Within ML-r²SCAN, BiGaO3 (Pnma) is found to have an electron polaron stabilization energy of 107 meV.
AgCd2AlSe2S2 (P-1) was studied in ML-r²SCAN+rVV10 and r²SCAN, where its electron polaron stabilization energy equals 17 meV.